| Compound | Space group | Case | Method | Remark | Result |
|---|---|---|---|---|---|
| Re7Ir | P-3m1 | - | ML-r²SCAN | - | bulk modulus 367 GPa |
| MgHfSe3 | P-31m | Sb on Se's site, in the growth that favours it most | ML-r2SCAN+rVV10 with HSE06 band edges | further charges may be stable | formation energy with Fermi level in mid gap 1.6 eV |